ML-r2SCAN+rVV10 gives C18H26La2N2O20 (space group C2/m) a C$_{66}$ of 11.7 GPa.

ML-r2SCAN+rVV10 predicts that calcium hexafluorophosphate (Ca(PF$_{6}$)$_{2}$) (space group P$\bar{4}$m2) has a C$_{66}$ of 8.1 GPa.

ML-r2SCAN predicts that Sr$_{6}$Y$_{4}$Ga$_{5}$Cu$_{6}$Au$_{4}$ (space group Immm) has a C$_{66}$ of 31.0 GPa.

ML-r2SCAN predicts that Mg$_{3}$Ru$_{2}$Co (space group P4/mmm) has a C$_{66}$ of 67.0 GPa.

ML-r2SCAN predicts that Tl$_{2}$(IO$_{3}$)$_{3}$ (space group P$\bar{1}$) has a C$_{66}$ of 13.9 GPa.

ML-r2SCAN gives VNi$_{2}$Ir (space group I$\bar{4}$m2) a C$_{66}$ of 182.4 GPa.

ML-r2SCAN predicts that Nb4PtIn (space group Cmmm) has a C$_{66}$ of 81.5 GPa.

ML-r2SCAN+rVV10 gives AgAlGeSe4 (space group I-4) a C$_{66}$ of 23.4 GPa.

ML-r2SCAN predicts that BeTi2O5 (space group Cmcm) has a C$_{66}$ of 62.0 GPa.

ML-r2SCAN gives Ni3Ti4B2 (space group P2/m) a C$_{66}$ of 101.3 GPa.

ML-r2SCAN gives Ca$_{2}$Pt$_{3}$Ag$_{2}$ (space group C2/m) a C$_{66}$ of 39.7 GPa.

ML-r2SCAN gives SrIr2O2 (space group I4/mmm) a C$_{66}$ of 102.2 GPa.

ML-r2SCAN gives NbCoRhPd (space group Pmmm) a C$_{66}$ of 144.2 GPa.

ML-r2SCAN predicts that W3Si (space group Cmcm) has a C$_{66}$ of 155.1 GPa.

ML-r2SCAN gives Zr$_{4}$Ir$_{3}$Mo (space group Pm) a C$_{66}$ of 67.2 GPa.

ML-r2SCAN predicts that Hf3Ag4Si4 (space group Immm) has a C$_{66}$ of 81.2 GPa.

ML-r2SCAN+U predicts that MgMn3Cr8O16 (space group P-4m2) has a C$_{66}$ of 57.1 GPa.

ML-r2SCAN+rVV10 gives BaAgSb$_{2}$ (space group P4/nmm) a C$_{66}$ of 25.2 GPa.

ML-r2SCAN+rVV10 predicts that K$_{3}$Pb$_{2}$NpSe$_{6}$ (space group C2/m) has a C$_{66}$ of 18.2 GPa.

ML-r2SCAN gives ScMgNb$_{2}$ (space group P4mm) a C$_{66}$ of 39.1 GPa.

ML-r2SCAN+rVV10 predicts that Ag$_{2}$ZnSiSe$_{4}$ (space group C2/c) has a C$_{66}$ of 19.3 GPa.

ML-r2SCAN gives LaRuZrB$_{2}$ (space group I$\bar{4}$m2) a C$_{66}$ of 96.7 GPa.

ML-r2SCAN gives MnSnRuPt (space group Pmmm) a C$_{66}$ of 97.8 GPa.

ML-r2SCAN gives Lu$_{2}$AlBiO$_{6}$ (space group Pbcm) a C$_{66}$ of 76.2 GPa.